Surrogate-model predictions

Q: What does ML-predicted HSE06 hybrid DFT give for the (P_{O} + Cu_{i}) complex in m-HfO2 (remark: shallow levels aren't counted)?
A: The (6+/4+) transition level above the valence band is 1.67 eV.